Values estimated by a neural network for real and hypothetical materials:

ML-r2SCAN meta-GGA run on orthorhombic Al₆Ga₆Ti₂V (space group Cmmm) finished: ωp = 3.4 eV
ML-r²SCAN+rVV10 run on 1L-SnSe/Cu (100) interface finished: ideal work of separation (unrelaxed) = 1.2 J m-2
ML-r2SCAN meta-GGA run on SrGa4B2S10 (space group I4/m) finished: mh* = 2.0 m_0
ML-r²SCAN with HSE06 band edges run on InBi/N-terminated diamond (001) interface (remark: this method failed a lab check) finished: electron Schottky barrier = 3.4 eV
ML-r²SCAN with HSE06 band edges run on C₄₉-TiSi₂/AlN (0001̄) interface (remark: this method failed a lab check) finished: electron Schottky barrier = 2.3 eV
ML-HSE06 hybrid DFT run on orthorhombic HfS₃Sn (space group Pnma) finished: high-frequency dielectric constant ε∞ = 7.7
ML-r²SCAN+U run on rhombohedral FeO₃Sb (space group R3̄) finished: predicted band gap = 1.9 eV
an ML model of the study of adsorption in HSE06+D4 (starting from r²SCAN's structures) run on orthorhombic Si₆TaW₂(112) (space group C222) finished: E_ads of CO (HSE06+D4) = -2.1 eV
ML-r2SCAN meta-GGA run on orthorhombic S₂Sc₄Si (space group Cmcm), neutral V_S, μ_S at the S-rich limit finished: defect formation energy = 4.8 eV
ML-r²SCAN+U run on rhombohedral CuO₃V (space group R3̄), Cu and V on each other's sites, charge: 0 finished: defect formation energy E_form of a closely spaced antisite pair = 1.7 eV
ML-r2SCAN meta-GGA run on rhombohedral N₃Ti₂Y(011̄2) (space group R3̄m) finished: surface energy per unit area = 1.3 J m-2
ML-HSE06+SOC run on In₀.₁₂₅Al₀.₈₇₅As₀.₄₃₇₅P₀.₅₆₂₅–HgₓMg₁₋ₓS (x = 0.6875) heterointerface, (001) orientation, at the in-plane lattice constant of GaAs (remark: this method failed a lab check) finished: valence-band edge of In₀.₁₂₅Al₀.₈₇₅As₀.₄₃₇₅P₀.₅₆₂₅ above that of Hg₀.₆₈₇₅Mg₀.₃₁₂₅S = 0.4 eV
ML-HSE06 hybrid DFT run on Ba4LaSbO8 (space group Cmmm), (010) surface, from the bulk band edges finished: ionization potential = 4.4 eV
ML-GGA-PBEsol run on orthorhombic BaCaNa₂O₁₂Ta₄ (space group Immm) finished: shear modulus μ = 105 GPa
ML-r2SCAN meta-GGA run on PbPd2O6 (space group P-31m) finished: shear modulus μ = 64 GPa
ML-HSE06 hybrid DFT run on Cs2OsO5 (space group Amm2) finished: predicted band gap = 3.1 eV